amorphous Zn74Ge15Si11 oxide was studied in ML-r²SCAN+rVV10 (remark: a learned potential made the glass), where its density equals 4.92 g/cm³. Sb12B42Te46 glass was studied in ML-r²SCAN+rVV10 (remark: a learned potential made the glass), where its density equals 5.01 g/cm³.